Estimated by a model fitted to DFT

Within surrogate r2SCAN+rVV10, tetragonal TiGa₃(112) grown on orthorhombic Ge₂ON₂(110) (remark: this method failed a lab check: work of separation) is found to have a work of separation of 2.22 J/m2.

Within surrogate r2SCAN+rVV10, rhombohedral PdCoO₂(0001) grown on thortveitite-type In₂Si₂O₇(010) (remark: this method failed a lab check: work of separation) is found to have a work of separation of 2.41 J/m2.

Within surrogate r2SCAN+rVV10, tetragonal BaNb₄O₆(001) grown on tetragonal CaO₂(001) (remark: this method failed a lab check: work of separation) is found to have a work of separation of 1.6 J/m2.

P4/mbm Mo3B2(110) on P4/mbm Nb3B2(110) was studied in surrogate r2SCAN+rVV10, where its work of separation equals 7.46 J/m2.